Surrogate-model predictions

Compound & Functional & Remark & Ideal work of separation [J m-2] \\
\hline
Pm-3m TmAu(100) on P-1 HfZrO4(101) [baddeleyite (-101)] & ML-estimated r²SCAN+rVV10 & this method failed a lab check: work of separation & 2.25 \\
ZrB2(10-11) grown on ZrC(100) & ML-estimated r²SCAN+rVV10 & - & 2.69 \\
SrAg5(0001) grown on hexagonal C(0001) & ML-estimated r²SCAN+rVV10 & - & 0.47 \\
Cmcm LaRh(111) on R-3m Bi(0001) & ML-estimated r²SCAN+rVV10 & - & 1.32 \\
IrF3(10-11) grown on SiO2(001) (I-42d) & ML-estimated r²SCAN+rVV10 & - & 1.59 \\
P4/mmm CoPt(001) on Cmc21 Bi2GeO5(110) & ML-estimated r²SCAN+rVV10 & this method failed a lab check: work of separation & 1.87 \\
Mo2C(010) grown on Os(0001) & ML-estimated r²SCAN+rVV10 & - & 5.37 \\
AlTi4N3(0001) grown on Mo2C(010) & ML-estimated r²SCAN+rVV10 & - & 5.08 \\